Surrogate-model predictions

formula  symmetry  case  theory  remark  result
CdTe  F-43m  Ar_int, q = 0, zinc-blende  estimated r2SCAN  -  kinetic barrier to long-range diffusion 0.77 eV
wurtzite GaN  -  tellurium replacing a nitrogen atom beside magnesium in place of one gallium atom  ML-HSE06  -  complex binding energy, Mg_Ga(0) + Te_N(+2) + h⁺ → Mg_Ga–Te_N(+3) 1.8 eV
hexagonal La2O3  -  interstitial Ag, q = +2  ML-predicted r2SCAN  -  migration energy 1.17 eV
wurtzite AlN  -  nearest-neighbour configuration of the Mn-on-Al substitution and Cl substituting for N  ML-estimated HSE06  -  binding energy with pair and constituents neutral 3.99 eV
monoclinic Ga2O3  -  single O interstitial next to the Zn_Ga substitutional defect  surrogate HSE06  -  binding energy with the Fermi level at the host's own trapped hole's level 0.43 eV
β-Si3N4  -  As occupying one Si site in the first coordination shell of a single Ti atom replacing Si  surrogate HSE06  shallow levels aren't counted  0/-1 thermodynamic level (from VBM) 3.8 eV
cubic BN  -  complex of a Be_B substitution and fluorine at a nitrogen site  surrogate HSE06  shallow levels aren't counted  transition level above valence band (+1/0) 4.29 eV
SiC  P63mc  Ru atom at an interstitial site [+1], 4H  ML-predicted HSE06  -  migration barrier 2.3 eV
HfSiO4  I41/amd  Al_Hf-S_O pair  surrogate HSE06  shallow levels aren't counted  ε(+5/+3) above the valence band maximum 0.22 eV
bixbyite In2O3  -  first-neighbour pair formed by substitutional S on the O site and one Zr atom in place of a host In atom  ML-predicted HSE06  shallow levels aren't counted  +5/+3 ionization level above the VBM 0.56 eV
ferroelectric orthorhombic HfO2  -  first-neighbour pair formed by S at a site normally held by O and C at a site normally held by O  surrogate HSE06  shallow levels aren't counted  E(+4/+2) − E_VBM 2.64 eV
silicon  -  Pd on the Si site beside Pd replacing a Si atom  surrogate HSE06  shallow levels aren't counted  charge transition level (-1/-2) below the conduction band minimum 0.08 eV
zinc-blende GaAs  -  Ba on Ga's site next to interstitial H  estimated HSE06  -  binding energy (positive if they attract) (Fermi level at mid-gap) 0.93 eV
germanium  -  interstitial Ni atom adjacent to one H atom in an interstitial position  surrogate HSE06  -  binding energy with pair and constituents neutral 0.47 eV
C  Fd-3m  +1 state of vacancy-mediated Ag_C (V_C partner), diamond-cubic  estimated r2SCAN  -  kinetic barrier to long-range diffusion 8.54 eV
monoclinic ZrO2  -  Al replacing a Zr atom paired with an extra, interstitial Zr atom  surrogate HSE06  -  energy released by the reaction Al_Zr(-1) + Zr_i(0) → Al_Zr–Zr_i(-1) 1.01 eV
MgO  Fm-3m  complex of germanium incorporated on the magnesium sublattice and a vanadium interstitial defect  estimated HSE06 hybrid DFT  -  binding energy (positive if they attract) (Ge_Mg(-1) + vanadium_i(0) → Ge_Mg–vanadium_i(-1)) 2.23 eV
rutile TiO2  -  nearest-neighbor pair of interstitial hydrogen and interstitial carbon  surrogate HSE06  -  complex binding energy for total charge +5 0.2 eV
tetragonal SrTiO3  I4/mcm  Al on Ti's site next to Ca on Sr's site  ML-predicted HSE06  -  binding energy (positive if they attract) (between neutral defects) -0.09 eV
rhombohedral TaLiO3  -  interstitial vanadium diffusion, net charge 0  surrogate HSE06  -  migration barrier 1.48 eV
cuprite (Cu2O)  -  one Ti atom in place of a host Cu atom with a single S atom replacing O as its nearest neighbour  ML-estimated HSE06  -  binding energy (positive if they attract) (Fermi level at the valence band's top) 0.04 eV
2H-MoS2  P63/mmc  nearest-neighbour pair of the Ca_Mo substitutional defect and the In-on-Mo substitution  ML-predicted HSE06  -  binding energy of the complex formed via Ca_Mo(-1) + In_Mo(-1) → Ca_Mo–In_Mo(-2) 0.37 eV
orthorhombic Si2N2O  -  Ga in place of one O atom next to S substituting for O  estimated HSE06  shallow levels aren't counted  location of ε(+1/0) above the valence band edge 2.49 eV
InGaZnO4  P2/m  La_Ga-Ti_Zn pair, an ordered alloy  estimated HSE06  -  binding energy (Fermi level at the valence band's top) -0.19 eV
CuAu-I ordered InGaAs2  P-4m2  nearest-neighbour configuration of Ta substituting for Ga and a single As vacancy, an ordered alloy  ML-HSE06  -  reaction energy gain for Ta_Ga(0) + v_As(+1) + e⁻ → Ta_Ga–v_As(0) 0.53 eV
YOF  R-3m  Na migration by the vacancy mechanism, rhombohedral, on Y's site, paired with a vacancy of Y, charge -5  estimated HSE06  -  migration barrier 2.63 eV
alpha-quartz SiO2  P3221  Ga-on-Si substitution as a nearest neighbour of Sc on the Si sublattice  ML-HSE06  shallow levels aren't counted  0/-1 ionization level above the VBM 1.52 eV
theta-Al2O3  -  Ga substituting for Al paired with an interstitial C atom at nearest-neighbour distance  surrogate HSE06  -  binding energy for all-neutral constituents 0.03 eV
zinc-blende GaP  -  nearest-neighbor pair of La in place of one Ga atom and Fe replacing a Ga atom  surrogate HSE06  shallow levels aren't counted  thermodynamic +1/0 level above the valence band 0.01 eV
Co  P63/mmc  vacancy-assisted S on Co sites (with V_Co), hcp  ML-estimated r2SCAN  -  migration barrier 0.83 eV
rutile GeO2  -  Li_Ge-V_Ge pair  ML-estimated HSE06  shallow levels aren't counted  ε(-2/-3) above the valence band maximum 1.99 eV